Approximate values from a learned model for materials that may not exist (not calculations):

formula & functional & remark & electron barrier [eV] \\
\hline
fcc Co (100)/sulvanite-type Cu3VSe4 (100) interface & ML-r2SCAN+rVV10 with HSE06 band edges & this method failed a lab check & 0.63 \\
cubic NbO (110)/cubic AlAs (100) interface & ML-r2SCAN+rVV10 with HSE06 band edges & this method failed a lab check & 0.89 \\
Pm-3m ScAl3(110) on P-3m1 CaMg2N2(10-11), fit 3 & ML-r2SCAN+rVV10 with HSE06 band edges & this method failed a lab check & 1.31 \\
L21 Co2FeSi (110)/orthorhombic Ag2SO4 (011) interface, coincidence cell 2 & ML-r2SCAN+rVV10 with HSE06 band edges & this method failed a lab check & 1.16 \\
rhombohedral Bi3Se4 (0001)/rhombohedral La4Ti3O12 (0001) interface & ML-r2SCAN+rVV10 with HSE06 band edges & this method failed a lab check & 2.93 \\
hcp Lu (10-10)/cubic LiCl (100) interface & ML-r2SCAN+rVV10 with HSE06 band edges & this method failed a lab check & 2.52 \\
Pnnm Pd2B(101) on R-3c InF3(0001) & ML-r2SCAN+rVV10 with HSE06 band edges & this method failed a lab check & 1.41 \\
hexagonal WN (0001)/cubic SiC2N4 (100) interface & ML-r2SCAN+rVV10 with HSE06 band edges & this method failed a lab check & 3.25 \\
Cmcm BaPd(010) on I-42d ZnGeAs2(110) & ML-r2SCAN+rVV10 with HSE06 band edges & this method failed a lab check & 0.57 \\
orthorhombic CrB (111)/orthorhombic PbZrO3 (001) interface & ML-r2SCAN+rVV10 with HSE06 band edges & this method failed a lab check & 1.09 \\
Fm-3m YP(100) on P42/mnm GeO2(100) & ML-r2SCAN+rVV10 with HSE06 band edges & this method failed a lab check & -0.05 \\
cubic Co2MnSi (110)/tetragonal Cu2CdSiTe4 (001) interface & ML-r2SCAN+rVV10 with HSE06 band edges & this method failed a lab check & 0.72 \\
cubic ZrMo2 (111)/rhombohedral NiCl2 (0001) interface & ML-r2SCAN+rVV10 with HSE06 band edges & this method failed a lab check & 1.15 \\
cubic YH2 (111)/hexagonal AlN (10-10) interface & ML-r2SCAN+rVV10 with HSE06 band edges & this method failed a lab check & 2.18 \\
P42/mnm MoO2(100) on F-43m HgTe(100), fit 2 & ML-r2SCAN+rVV10 with HSE06 band edges & this method failed a lab check & 0.05 \\
α-V3S (110)/tetragonal AlGaAs2 (100) [zincblende (110)] interface & ML-r2SCAN+rVV10 with HSE06 band edges & this method failed a lab check & 0.90 \\
γ′-Cu3Al (100)/monoclinic As2Te3 (001) interface & ML-r2SCAN+rVV10 with HSE06 band edges & this method failed a lab check & 0.18 \\
α-Al (110)/defect chalcopyrite ZnIn2Se4 (001) interface, coincidence cell 4 & ML-r2SCAN+rVV10 with HSE06 band edges & this method failed a lab check & 0.38 \\
hexagonal Sr (0001)/chalcopyrite CaGeN2 (001) interface & ML-r2SCAN+rVV10 with HSE06 band edges & this method failed a lab check & 2.10 \\
rhombohedral Ni3Se2 (01-12)/orthorhombic LaAsTe (101) interface & ML-r2SCAN+rVV10 with HSE06 band edges & this method failed a lab check & 0.33 \\
Fm-3m Au(110) on Cmcm CaPtO3(010) & ML-r2SCAN+rVV10 with HSE06 band edges & this method failed a lab check & 1.70 \\
orthorhombic FeB (210)/rhombohedral BaTiO3 (11-20) interface & ML-r2SCAN+rVV10 with HSE06 band edges & this method failed a lab check & 0.25 \\
fcc Au (111)/orthorhombic GeAsSe (001) interface, coincidence cell 2 & ML-r2SCAN+rVV10 with HSE06 band edges & this method failed a lab check & 0.76 \\
orthorhombic Cu2GeTe3 (010)/zinc-blende BeTe (110) interface & ML-r2SCAN+rVV10 with HSE06 band edges & this method failed a lab check & 1.59 \\
hexagonal NbSe2 (0001)/tetragonal BaS3 (001) interface & ML-r2SCAN+rVV10 with HSE06 band edges & this method failed a lab check & 1.40 \\
α-Ti3AlC2 (0001)/monoclinic AlGa3N4 (010) [wurtzite (11-20)] interface & ML-r2SCAN+rVV10 with HSE06 band edges & this method failed a lab check & 1.00 \\
Fm-3m Ir(111) on P63/mmc K3As(0001) & ML-r2SCAN+rVV10 with HSE06 band edges & this method failed a lab check & 0.04 \\
cubic SrTl (100)/tetragonal SrTiN2 (001) interface & ML-r2SCAN+rVV10 with HSE06 band edges & this method failed a lab check & 0.66 \\
fcc Co (110)/orthorhombic Zn2SnO4 (010) [spinel (110)] interface & ML-r2SCAN+rVV10 with HSE06 band edges & this method failed a lab check & 0.33 \\
monoclinic Nb2Se3 (10-1)/scheelite-type ZrGeO4 (001) interface & ML-r2SCAN+rVV10 with HSE06 band edges & this method failed a lab check & 1.76 \\
orthorhombic Pt2Ge3 (100)/cubic MgAl2O4 (111) interface & ML-r2SCAN+rVV10 with HSE06 band edges & this method failed a lab check & 3.59 \\
orthorhombic ZrGe2 (010)/fluorite-type HgF2 (111) interface, coincidence cell 3 & ML-r2SCAN+rVV10 with HSE06 band edges & this method failed a lab check & -0.31 \\